Estimated by a model fitted to DFT

When C on O's site next to W on Hf's site in HfO2 (Pca21) is calculated with estimated HSE06 (remark: shallow levels aren't counted), the charge-state transition level (4+/0) referenced to the VBM is 2.57 eV.
When Sb on Si's site next to a vacancy of Si in 4H-SiC (P63mc) is calculated with estimated HSE06 (remark: shallow levels aren't counted), the charge-state transition level (-/2-) referenced to the VBM is 2.31 eV.
We ran surrogate HSE06 on Cd on Si's site next to interstitial Li in α-quartz SiO2 (P3221) (remark: shallow levels aren't counted) and found that its charge-state transition level (+/0) referenced to the VBM is 0.76 eV.
We ran estimated HSE06 on a Se-on-As substitution adjacent to the Cr interstitial (Se_As–Cr_i) in zinc-blende gallium monoarsenide (F-43m) (remark: shallow levels aren't counted) and found that its charge-state transition level (+/0) referenced to the VBM is 1.31 eV.
When Al on O's site next to Sn on Al's site in α-Al2O3 (R-3c) is calculated with ML-HSE06 (remark: shallow levels aren't counted), the charge-state transition level (2-/4-) referenced to the VBM is 8.03 eV.
When a B-on-La substitution adjacent to the K interstitial (B_La–K_i) in A-type lanthanum(III) oxide is calculated with ML-estimated HSE06 (remark: shallow levels aren't counted), the charge-state transition level (3+/2+) referenced to the VBM is 0.34 eV.
When a Ti-on-Ge substitution adjacent to the Be interstitial (Ti_Ge–Be_i) in α-quartz germanium oxide is calculated with surrogate HSE06 (remark: shallow levels aren't counted), the charge-state transition level (2+/0) referenced to the VBM is 4.41 eV.
When a copper substitutional on boron next to a calcium substitutional on boron in cubic BAs (F-43m) is calculated with ML-HSE06 (remark: shallow levels aren't counted), the charge-state transition level (-/2-) referenced to the VBM is 1.09 eV.